However they are worded, all statements below give machine-learned estimates of the named method's results, not calculations or measurements. Some random noise has been added.

Entry for interstitial Mn next to interstitial Sc in diamond cubic Si (Fd-3m): ML-estimated HSE binding energy (positive if they attract) (between neutral defects) = 1.2 eV.
For the pairing energy (> 0 is attractive) for neutral pair from neutral constituents of a pair made of a substitutional Sb atom and a substitutional Bi atom in elemental silicon (Si), ML-estimated HSE yields about -0.16 eV.
The ML-estimated HSE data give the pairing energy (> 0 is attractive) for neutral pair from neutral constituents for a calcium substitutional on germanium complexed with a tin substitutional on germanium (Ca_Ge–Sn_Ge) in zinc-blende Si₀.₅Ge₀.₅ (alloy in an ordered configuration) as about 0.0 eV.
Based on ML-estimated HSE, the binding energy (energy released on pairing) for neutral pair from neutral constituents for W on Si's site next to interstitial Sc in diamond cubic Si (Fd-3m) is estimated at about 2.03 eV.
Within ML-estimated HSE, the incremental binding energy (separate cluster and interstitial minus the combined complex, all neutral) for one Ru atom in an interstitial position bound to the vacancy-centred Zn4V cluster in diamond cubic Si (Fd-3m) comes to 2.1 eV.
For a Li–Pt defect pair (Li$_{\mathrm{Ge}}$–Pt$_{\mathrm{i}}$) in zinc blende Si$_{0.5}$Ge$_{0.5}$ (an ordered alloy), the binding energy (positive if they attract) (between neutral defects) at the ML-estimated HSE level of theory is about 4.4 eV.
Here the interstitial trapping energy for a vacancy with one Mg on neighbouring lattice sites in Si (silicon) with vanadium at an interstitial site attached (remark: all defects neutral) is given by ML-estimated HSE as about 2.61 eV.
In this work, the neutral-interstitial binding energy for one F atom in an interstitial position bound to the dopant-decorated vacancy B4V in diamond-cubic Ge (Fd-3m) at the ML-estimated HSE level is about 3.0 eV.
